{"compound": "C10H10Cl2N2OS", "space_group": "P-1, triclinic", "method": "ML-DFT (r2SCAN)", "ε_inf": 2.99}
{"compound": "La3Fe5SiO14", "space_group": "P3, trigonal", "method": "ML-DFT (r2SCAN)", "ε_inf": 5.03}
{"compound": "PbCoSiO4", "space_group": "P21, monoclinic", "method": "ML-r2SCAN+U and HSE06", "ε_inf": 3.65}
{"compound": "MgTi2Ni3O11", "space_group": "Fm-3m, cubic", "method": "ML-DFT (r2SCAN)", "ε_inf": 10.0}
{"compound": "Cu2MoO4", "space_group": "I41/amd", "method": "ML-hybrid DFT (HSE06)", "ε_inf": 4.81}
{"compound": "Ca2CdAs2", "space_group": "Cmc21, orthorhombic", "method": "ML-hybrid DFT (HSE06)", "ε_inf": 8.9}
{"compound": "Rb3CeF7", "space_group": "Cm", "method": "ML-DFT (r2SCAN)", "ε_inf": 2.18}
{"compound": "CaB2O4", "space_group": "P21/c", "method": "ML-DFT (r2SCAN)", "ε_inf": 2.97}